Estimates, from a fitted model

For each compound: ML-estimated band gap [eV]; ML-estimated modulus of elasticity [GPa]; ML-estimated formation enthalpy [eV/atom]; ML-estimated bulk modulus [GPa]; ML-estimated coefficient of thermal conductivity [W/(m K)]
BaTm1.6Y0.4O4 is 5.14, 166, -3.7, 130, 1.8
RbBi2S4 is 1.28, 36.2, -0.60, 25, 0.65
NaAs4ClO6 is 4.00, 43.2, -1.5, 26, 2.3
Sr0.75Ba2.25Cu3Sc4O12 is 2.51, 176, -2.9, 140, 2.9
Sn0.4Ca0.6S is 1.91, 75, -1.6, 52, 1.4
Bi2Te2S0.9Se0.1 is 0.30, 47.6, -0.22, 39, 0.75
Ga3Te4 is 1.12, 41.6, -0.58, 30, 1.7
LiLaSrTe3 is 2.18, 47.6, -1.7, 34, 1.2
Cd2O4Ge0.15Si0.85 is 3.84, 111, -2.1, 120, 3.1
IrLaS3 is 1.08, 113, -1.4, 110, 2.9
In2Zn4I3 is 2.27, 31.3, -0.42, 25, 2.2
TaSmSr2O6 is 4.44, 179, -3.4, 140, 2.1
Cs3Nd3Bi2Hg3Se12 is 1.66, 39.8, -1.2, 28, 0.36
tetragonal K0.72Cs0.08Fe1.6Se2 (space group I4/m, #87) is 0.55, 28.5, -0.74, 21, 1.7
strontium bromide iodide is 5.54, 29.2, -2.2, 25, 0.74
KBaCO3F is 6.29, 51, -2.6, 45, 1.4